Estimates, from a fitted model

# ML-estimated Debye temperature [K]; ML-estimated thermal conductivity [W m⁻¹ K⁻¹]; ML-estimated bulk modulus [GPa]; ML-estimated mean atomic volume [Å³]
NiSc2S4 371 2.64 77 18.89
Na2NiP 310 13.4 39.4 19.18
GeKTm 219 1.86 34.4 29.4
CoF6Mg2 565 4.82 95 11.23
Mo6Ru6Si (Fd-3m, no. 227) 408 12.7 301 14.29
HfV2Al4 511 13.3 133 15.69
BORe 534 31.0 336 9.90
LaMg4RhSi2 379 11.4 70 20.3
Cd2Sb0.9Sn0.1 144 5.2 46.7 26.4
Si11Ta8 475 16.4 201 14.89
CeMn2 238 5.5 68 18.20
Al0.97Ga0.03 435 164 76 16.80
OsO3 381 70 188 12.65
LiRhSn2 274 22.2 99 17.27
SrRh2(V2O7)2 389 2.98 77 13.34
Ga3Mn 357 14.9 86 15.69
Ba3P3RhS3 (P6_3/m, no. 176) 246 1.22 48.5 25.7
AsCaFeO 326 3.85 77 16.34
AlB2Mo5 502 23.2 263 12.77
Co1.2Fe0.8CrGa 414 5.7 182 12.06
Al4GeTm 367 22.7 80 18.90
CrIn2Sb3 (I-4m2, no. 119) 195 7.0 53 25.9
KN6Os2 317 16.6 97 13.93
Tm12In2.43Fe2.57 213 1.04 63 25.6